Estimated by a model fitted to DFT

Within surrogate r2SCAN+rVV10, P-4m2 InGaAs2(100) [zincblende (110)] on Immm RbO(001) is found to have a work of separation of 0.44 J/m².